Calculated results with some random noise added

| formula | space group | case | theory | remark | result |
|---|---|---|---|---|---|
| rhombohedral LiTaO<sub>3</sub> | - | interstitial F (F<sub>i</sub>) diffusion, q = +1 | approximate r2SCAN | The r2SCAN search in 80 sites also met a path whose top is at only about 2.2 eV; At the highest saddle the closed shell isn't the lowest electronic state | migration barrier for 3D diffusion 2.41 eV |
| corundum Al<sub>2</sub>O<sub>3</sub> | - | interstitial Pd (Pd<sub>i</sub>) diffusion, q = 0 | approximate HSE06 | - | migration barrier in the (0 0 1) plane 1.76 eV |
| orthorhombic YF<sub>3</sub> | - | interstitial Si (Si<sub>i</sub>) diffusion, q = 0 | approximate HSE06 | - | E<sub>mig</sub> along [0 1 0] 0.45 eV |
| zinc blende BAs | - | interstitial C (C<sub>i</sub>) diffusion, q = 0, unpaired electrons: 2 | approximate r2SCAN | If the spin changes on the way, to 0 unpaired electrons, the barrier in r2SCAN could be as low as 0.84 eV; If the spin changes on the way, to 0 unpaired electrons, the barrier in HSE06 could be as low as 0.78 eV | migration barrier for 3D diffusion 0.87 eV |
| HfO2 | Pca21 | vanadium migration by the interstitial mechanism, polar orthorhombic, charge +2, unpaired electrons: 3 | approximate r2SCAN | r2SCAN's barrier changed by +0.32 eV from the smaller supercell to the larger, so it may not be converged in the cell's size | E<sub>mig</sub> along [0 0 1] 3.53 eV |
| bulk 2H-MoS<sub>2</sub> | - | interstitial Co (Co<sub>i</sub>) diffusion, q = +1, unpaired electrons: 2 | approximate r2SCAN | - | migration barrier in the (0 0 1) plane 0.75 eV |
| zinc blende ZnSe | - | interstitial Br (Br<sub>i</sub>) diffusion, q = -1 | approximate r2SCAN | - | migration barrier for 3D diffusion 0.5 eV |
| 3C-SiC | - | interstitial Ta (Ta<sub>i</sub>) diffusion, q = +1 | approximate r2SCAN | r2SCAN's barrier changed by -0.30 eV from the smaller supercell to the larger, so it may not be converged in the cell's size; In r2SCAN, at the lowest form, the triplet lies only +0.33 eV from the closed shell before it relaxes, and it has a path only in the smaller cell | migration barrier for 3D diffusion 0.72 eV |
| TiC | Fm-3m | O migration by the interstitial mechanism, rock-salt | approximate r2SCAN | - | migration barrier for 3D diffusion 3.73 eV |
| tetragonal SrTiO<sub>3</sub> | - | interstitial Br (Br<sub>i</sub>) diffusion, q = +1 | approximate r2SCAN | The lowest form's or the saddle's largest moves, in the smaller cell and then in HSE06, add up to over 0.8 Å, so HSE06's value is less sure | migration barrier for 3D diffusion 1.55 eV |
| GaP | F-43m | W migration by the interstitial mechanism, zinc-blende, charge 0 | approximate HSE06 | If the spin changes on the way, to 2 unpaired electrons, the barrier in r2SCAN in the smaller cell could be as low as 2.00 eV; If the spin changes on the way, to 4 unpaired electrons, the barrier in r2SCAN could be as low as 1.76 eV; If the spin changes on the way, to 4 unpaired electrons, the barrier in HSE06 could be as low as 1.84 eV | migration barrier for 3D diffusion 2.58 eV |
| zircon-type ZrSiO<sub>4</sub> | - | interstitial La (La<sub>i</sub>) diffusion, q = +3 | approximate HSE06 | In r2SCAN a form with the displaced host atom further from the guest, or the host further rearranged, lies up to 0.2 eV below the lowest compact form | E<sub>mig</sub> along [0 0 1] 1.63 eV |